Task: estimate the ML-r2SCAN meta-GGA result for MgZn4Te5 (P3m1) (at 300 K).
Answer: monoisotopic lattice thermal conductivity 11.5 W m⁻¹ K⁻¹

Task: estimate the ML-r2SCAN meta-GGA result for ordered LiGa0.5Al0.5Te2 (I-4, No. 82) (at 300 kelvin).
Answer: monoisotopic lattice thermal conductivity 6.1 W m⁻¹ K⁻¹

Task: estimate the ML-r2SCAN+rVV10 result for Sc2Rb3Br9 (Pnma, No. 62) (at 300 kelvin).
Answer: monoisotopic lattice thermal conductivity 0.33 W m⁻¹ K⁻¹

Task: estimate the ML-r2SCAN meta-GGA result for AlSnTaO6 (P321) (temperature: 300).
Answer: directionally averaged lattice thermal conductivity κl at room temperature for a monoisotopic composition (Peierls–Boltzmann equation, r2SCAN) 10.6 W m⁻¹ K⁻¹

Task: estimate the ML-r2SCAN meta-GGA result for Fe2Zn2GeO7 (P-421m) (at 300 K).
Answer: monoisotopic lattice thermal conductivity 8.6 W m⁻¹ K⁻¹

Task: estimate the ML-r2SCAN+rVV10 result for UCuRbS3 (Cmcm, No. 63).
Answer: directionally averaged lattice thermal conductivity κl at room temperature for a monoisotopic composition (Peierls–Boltzmann equation, r2SCAN) 2.76 W m⁻¹ K⁻¹

Q: What does ML-r2SCAN+rVV10 give for ordered Cs0.5Rb2.5Te4 (P2, No. 3) (temperature: 300)?
A: The directionally averaged lattice thermal conductivity κl at room temperature for a monoisotopic composition (Peierls–Boltzmann equation, r2SCAN) is 0.33 W m⁻¹ K⁻¹.

Task: estimate the ML-r2SCAN meta-GGA result for Bi2TiS5 (Cmc21).
Answer: directionally averaged lattice thermal conductivity κl at room temperature for a monoisotopic composition (Peierls–Boltzmann equation, r2SCAN) 0.97 W m⁻¹ K⁻¹

Q: What does ML-r2SCAN meta-GGA give for CuGdO2 (P63/mmc, No. 194) (at 300 kelvin)?
A: The monoisotopic lattice thermal conductivity is 17.3 W m⁻¹ K⁻¹.

Task: estimate the ML-r2SCAN+rVV10 result for Bi2Se2O (R-3m, No. 166).
Answer: directionally averaged lattice thermal conductivity κl at room temperature for a monoisotopic composition (Peierls–Boltzmann equation, r2SCAN) 2.33 W m⁻¹ K⁻¹

Task: estimate the ML-r2SCAN meta-GGA result for ordered CdSiSb0.5P1.5 (C2, No. 5) (temperature: 300).
Answer: directionally averaged lattice thermal conductivity κl at room temperature for a monoisotopic composition (Peierls–Boltzmann equation, r2SCAN) 8.5 W m⁻¹ K⁻¹

Q: What does ML-r2SCAN meta-GGA give for Na2BSi3O9H (P-1, No. 2) (at 300 kelvin)?
A: The monoisotopic lattice thermal conductivity is 2.64 W m⁻¹ K⁻¹.